Values estimated by a neural network

Formula, Symmetry, Case, Method, Remark, Result
ZnAl2GeSe6, Fdd2, -, ML-r2SCAN+rVV10, -, estimated bandgap energy 1.93 eV
"Sr3SiO(001) [Pnma] covered by Al(100) [Fm-3m], fit 2", -, -, ML-r2SCAN+rVV10, this method failed a lab check, work of separation 1.14 J m-2
Y8Sc23CrO48, Pmn21, (110) surface, ML-r2SCAN, -, surface energy γ 1.40 J m-2
BaMg4Sn3, P23, -, ML-r2SCAN, -, shear modulus 22.4 GPa
amorphous germanium zinc gallium oxide (Ge0.55Zn0.24Ga0.21O1.655), -, -, ML-r2SCAN, a learned potential made the glass, DC dielectric constant 9.5
amorphous bismuth lead barium oxide (Bi0.38Pb0.33Ba0.29O1.19), -, -, ML-r2SCAN+rVV10, a learned potential made the glass, per-atom formation energy -1.70 eV per atom
"a-S-As-Ge (20 at.% As and 19 at.% Ge, balance S)", -, -, ML-r2SCAN+D3, a learned potential made the glass, ΔE_form -0.18 eV per atom
RbRh2GaSn5 (001) surface, I4/mcm, -, ML-r2SCAN, -, surface energy γ 0.36 J m-2
Cs2Re3O6, C2/c, -, ML-r2SCAN, -, hole effective mass m_p* 3.6 m_e
"ZrSiS(001) [P4/nmm]/MgSiN2(010) [Pna2_1], fit 2", -, -, ML-r2SCAN+rVV10 with HSE06 band edges, this method failed a lab check, Schottky barrier height for electrons 3.28 eV
Bi3Tb, R3m, -, ML-r2SCAN+rVV10, 4f levels left out, estimated bandgap energy 0.00 eV
LiSmCu2PS6, P-1, missing Cu atom, ML-r2SCAN+rVV10 with HSE06 band edges, further charges may be stable; 4f levels left out, trap level E_t − E_v (0/−1) 0.36 eV
CsAsSe2, Pbca, Ni substituting for As, ML-HSE06, further charges may be stable, trap level E_t − E_v (+1/0) 0.01 eV
double perovskite Ca2ScNbO6, -, -, ML-r2SCAN, -, r2SCAN high-frequency relative permittivity 4.52
RhPd3Sb2, C2/m, -, ML-r2SCAN, -, formation enthalpy -0.43 eV per atom
Ca2Sc6V6Cd2O29, P3m1, -, ML-HSE06, -, estimated bandgap energy 2.81 eV